- Ra2CaOsO6 (space group Fm-3m): ML-DFT (r2SCAN) shear modulus 61 GPa
- TcRe8 (111) (space group Fmmm, #69): ML-DFT (r2SCAN) work function 4.6 eV
- CsPrS2 (space group P63/mmc, #194): ML-r2SCAN and r2SCAN+rVV10 static dielectric constant 12
- K3CaMg2F9 (space group P-3m1, #164): ML-r2SCAN and HSE06 electronic permittivity 2.0
- Sc2Hf2Sn2C (space group I4/mmm, #139): ML-r2SCAN, quasi-harmonic to first order mean linear thermal expansion at 300 K by r2SCAN 9 10⁻⁶/K
- CoAl(110) on top of B-type pentoxide-type Ta2O5(111): ML-r2SCAN+rVV10 with HSE06 band edges electron barrier 0.9 eV
- Cd(BrO3)2·2H2O (space group P212121, #19), calculated at 300 K: ML-DFT (r2SCAN) isotopically pure lattice thermal conductivity 1.1 W/(m K)
- YHfRhTi2 (space group I-4m2): ML-DFT (r2SCAN) shear modulus 35 GPa
- Cs2PdAs2 (space group Cmcm): ML-DFT (r2SCAN) hole mass 1.3 m_e
- MgHfCu2 (space group P4/mmm, #123): ML-DFT (r2SCAN) predicted band gap 0.0 eV
- HgCdS2 (space group R3m), (11-20) surface, from the bulk band edges: ML-r2SCAN+rVV10 ionization potential 5.9 eV
- La3Co18Si2Ni (space group P-31m), (10-11) surface: ML-RPBE adsorption energy of N by RPBE -1.0 eV
- Bi6Sb9Se15O10 (space group P-1, #2): ML-r2SCAN+rVV10 predicted band gap 0.0 eV
- InAs/In0.5Ga0.5As0.5625Sb0.4375 heterostructure grown on AlAs0.25Sb0.75(001): ML-HSE06 + spin-orbit coupling (remark: this method failed a lab check) hole barrier from the first layer into the second -0.3 eV
- amorphous Nb0.8Mg0.2O1.6N0.4 on GaN: ML-r2SCAN with hybrid band edges (remark: a learned potential made the glass; this method failed a lab check) electron barrier 0.5 eV
- Zr8V3Co4Mo (space group R3m, #160): ML-DFT (r2SCAN) bulk modulus 120 GPa